Rough figures, taken from calculations and perturbed at random

## 3C-SiC, Al at a site normally held by Si directly beside B at a site normally held by C
approximate HSE06 results
binding energy of the complex formed via Al_Si(-1) + B_C(-1) → Al_Si–B_C(-2): -1.23 eV

## Ga2O3 (C2/m), interstitial silver diffusion, β-phase, charge +1
approximate r2SCAN results
migration barrier (along [0 1 0]): 0.23 eV

## bixbyite In2O3, Al substituting for In paired with the N-on-O substitution at nearest-neighbour distance
approximate HSE06 results
remark: the host may rearrange around Al_In–N_O(+5); Al_In–N_O(+5) may not be converged; the host may rearrange around Al_In–N_O(+4)
transition level for +5/+4 relative to the VBM: 0.4 eV

## GaP, diffusing He interstitials in the 0 charge state, zinc-blende
approximate r2SCAN results
activation energy for migration (in all three dimensions): 0.85 eV

## monoclinic HfO2 (P21/c), one Sr atom in place of a host Hf atom and a single F atom replacing O on neighbouring sites
approximate HSE06 results
remark: the host may rearrange around F_O–Sr_Hf(+2); a lower state of F_O–Sr_Hf(+2) may be missing; the host may rearrange around F_O–Sr_Hf(+1)
E_C − ε(+2/+1): 5.08 eV

## wurtzite AlN, zirconium on the aluminum site paired with a nitrogen atom at an interstitial site
approximate HSE06 results
thermodynamic charge transition level (+2/+1) from the valence band: 1.18 eV

## zinc-blende SiGe, As in place of one Si atom paired with substitutional As on the Si sublattice, an ordered alloy
approximate HSE06 results
remark: As_Si–As_Si can rearrange into a lower defect
charge-neutral pair binding energy: -0.12 eV

## anatase TiO2, nearest-neighbour configuration of the V_Ti defect and a single O vacancy
approximate HSE06 results
remark: the host may rearrange around v_O–v_Ti(0); the host may rearrange around v_Ti(0)
binding energy in the neutral charge state: 4.43 eV

## Hf0.5Zr0.5O2 in hafnia's polar orthorhombic form, with Hf and Zr in alternate (001) planes, W replacing a Hf atom
approximate HSE06 results
remark: some electrons of W_Hf(-4) may be the host's own; some electrons of W_Hf(-6) may be the host's own; W_Hf(-6) may not be converged; the host may rearrange around W_Hf(-6)
-4/-6 level relative to the VBM: 5.18 eV

## β-Si3N4, nearest-neighbor pair of a Ti atom occupying a Si site and a Mg_Si substitution
approximate HSE06 results
binding energy (positive if they attract) (Mg_Si(-2) + Ti_Si(0) → Mg_Si–Ti_Si(-2)): 0.35 eV

## α-Al2O3 (R-3c), Mg on Al's site next to Zr on Al's site
approximate HSE06 results
binding energy evaluated at the valence band's top: -0.24 eV

## monoclinic ZrO2, Cl interstitial in the -1 charge state
approximate HSE06 results
remark: The r2SCAN search in 240 sites also met a path whose top is at only about 1.1 eV
migration barrier (within the (1 0 0) plane): 1.43 eV

## zinc-blende AlAs (F-43m), Si replacing an Al atom paired with Te at an As site
approximate HSE06 results
ε(+2/0) referenced to the valence band edge: 1.42 eV

## Si-I, V_Si vacancy
approximate HSE06 results
transition level above valence band (0/-1): 0.94 eV

## wurtzite GaN, nearest-neighbor pair of a Si_Ga substitution and a Ca_Ga substitution
approximate HSE06 results
binding energy with pair and constituents neutral: 3.43 eV

## cubic BAs (F-43m), single Si atom replacing B in the first coordination shell of the Si-on-B substitution
approximate HSE06 results
neutral complex dissociation energy: 0.77 eV

## ZnO, vacancy-assisted Na on Zn sites (with V_Zn) in charge state -3, wurtzite
approximate r2SCAN results
remark: The guest and the vacancy have formal charges of one sign, so they may repel, and be kept together only by the definition
migration barrier (within the (0 0 1) plane): 0.51 eV

## A-La2O3, nearest-neighbor pair of N substituting for O and Al at a La site
approximate HSE06 results
location of ε(+4/+2) above the valence band edge: 1.71 eV

## Ir, Nb_Ir + V_Ir complex, fcc
approximate r2SCAN results
activation energy for migration (in all three dimensions): 2.67 eV

## quartz-type GeO2, P-on-Ge substitution directly beside P occupying one Ge site
approximate HSE06 results
complex binding energy for total charge +2: -0.93 eV

## CdTe, Cl_Te-V_Te pair carrying total charge +3, zinc-blende
approximate r2SCAN results
remark: The guest and the vacancy have formal charges of one sign, so they may repel, and be kept together only by the definition; The lowest form's or the saddle's largest moves, in the smaller cell and then in HSE06, add up to over 0.8 Å, so HSE06's value is less sure
migration energy (in all three dimensions): 0.99 eV

## α-quartz SiO2, B on Si's site next to C on O's site
approximate HSE06 results
energy lowering upon pairing, B_Si(-1) + C_O(-1) → B_Si–C_O(-2): -0.9 eV

## bulk hexagonal BN, first-neighbour pair formed by a single Be atom replacing B and the Be-on-B substitution
approximate HSE06 results
neutral binding energy: 0.17 eV

## alpha-Ge, complex of Al in place of one Ge atom and substitutional S on the Ge sublattice
approximate HSE06 results
transition level above valence band (0/-1): -0.15 eV

## α-SnO (P4/nmm), Y on Sn's site next to a vacancy of O
approximate HSE06 results
remark: Y_Sn–v_O(+1) has rearranged away from the named sites; Y_Sn–v_O(-1) has rearranged away from the named sites; at or just beyond a band edge in HSE06
transition level below conduction band (+1/-1): -0.33 eV

## rock-salt MgO, He on interstitial sites with charge 0
approximate HSE06 results
migration barrier (in all three dimensions): 0.88 eV

## ZnS (F-43m), In_int in the +3 charge state, zinc-blende
approximate r2SCAN results
remark: In r2SCAN a form with the displaced host atom further from the guest, or the host further rearranged, lies up to 0.3 eV below the lowest compact form
diffusion barrier (in all three dimensions): 1.25 eV

## rhombohedral LaAlO3, V_La vacancy
approximate HSE06 results
transition level above valence band (+2/+1): 0.44 eV

## cubic diamond (C), nearest-neighbour pair of the Be-on-C substitution and the N_C substitutional defect
approximate HSE06 results
ε(+1/0) − E_V: 0.39 eV

## ZnTe (F-43m), F migration by the interstitial mechanism, zinc-blende, charge -1
approximate r2SCAN results
long-range migration barrier (in all three dimensions): 0.73 eV

## zinc-blende GaAs, Ga-on-As substitution in the first coordination shell of B at a site normally held by Ga
approximate HSE06 results
remark: B_Ga–Ga_As can rearrange into a lower defect
transition level above valence band (+1/0): 0.33 eV

## ZrSiO4 (I41/amd), interstitial Ga diffusion, zircon-type, charge +1
approximate r2SCAN results
diffusion barrier (along [0 0 1]): 0.05 eV